Rough figures, taken from calculations and perturbed at random.

Approximate r²SCAN predicts the lowest energy found relative to the nearest pair (charge +2, 2.89 Å apart) for the O(N)–C(B) complex in h-boron nitride to be about -1.54 eV.
The approximate r²SCAN number for the lowest energy found relative to the nearest pair (charge 0, 4.77 Å apart) of the P(S)–Cl(S) complex in 2H-molybdenum disulfide is 0.47 eV.
Within approximate HSE06 + SOC, the segregation energy from the bulk for antimony incorporated on the silicon site surrounded by 1 Ti, 2 Ge and 2 Si (plane 2, site 3) in sample 2 of Si0.5Ge0.5 contacted with amorphous Ti0.62(Si,Ge)0.38 comes to about -1.63 eV.
For the solute-vacancy binding energy (positive if they attract) of Pd migration by the vacancy mechanism in Ir (Fm-3m, fcc, on Ir's site, paired with a vacancy of Ir), approximate r²SCAN yields about 0.08 eV.
